Machine-learning estimates, not calculations

ML-estimated r²SCAN+rVV10 gives cubic TaC (100)/rhombohedral MgPdF$_{6}$ (01$\bar{1}$2) (remark: this method failed a lab check: work of separation) an interface separation energy of 2.27 J/m^2.

ML-estimated r²SCAN+rVV10 gives cubic SiC$_{2}$N$_{4}$ (110)/orthorhombic BaB$_{2}$Se$_{6}$ (001) an interface separation energy of 0.21 J/m^2.

ML-estimated r²SCAN+rVV10 predicts that trigonal GaPO$_{4}$ (0001)/rhombohedral InF$_{3}$ (0001) has an interface separation energy of 2.15 J/m^2.

ML-estimated r²SCAN+rVV10 gives orthorhombic CaCl$_{2}$ (110)/tetragonal La$_{2}$O$_{2}$Te (103) an interface separation energy of 0.67 J/m^2.

ML-estimated r²SCAN+rVV10 gives P-6m2 TaN(10-11) on P-3m1 Ba5Ta4O15(0001) (remark: this method failed a lab check: work of separation) an interface separation energy of 1.4 J/m^2.

ML-estimated r²SCAN+rVV10 gives Im-3m Na(110) on Pm-3m BaSnO3(110) (remark: this method failed a lab check: work of separation) an interface separation energy of 1.5 J/m^2.

ML-estimated r²SCAN+rVV10 predicts that monoclinic Pd$_{7}$Se$_{2}$ (10$\bar{1}$)/orthorhombic YGe (001) has an interface separation energy of 3.13 J/m^2.

ML-estimated r²SCAN+rVV10 predicts that Pnma PdSi(101) on Pm-3m Po(100) has an interface separation energy of 1.16 J/m^2.

ML-estimated r²SCAN+rVV10 gives a Rh (111)/LaInO$_{3}$ (001) stack (remark: this method failed a lab check: a work of adhesion's change between two substrates) a work of interfacial separation per unit area of 1.94 J/m^2.

ML-estimated r²SCAN+rVV10 predicts that marcasite-type NiSb$_{2}$ (101)/tetragonal Ta$_{3}$B$_{2}$ (100) has an interface separation energy of 3.24 J/m^2.

ML-estimated r²SCAN+rVV10 predicts that tetragonal Fe$_{2}$B (101)/orthorhombic Nb$_{2}$B$_{3}$ (010) has an interface separation energy of 4.61 J/m^2.

ML-estimated r²SCAN+rVV10 predicts that cubic Cu$_{3}$Au (100)/orthorhombic CaTiO$_{3}$ (010) (remark: this method failed a lab check: work of separation) has an interface separation energy of 1.71 J/m^2.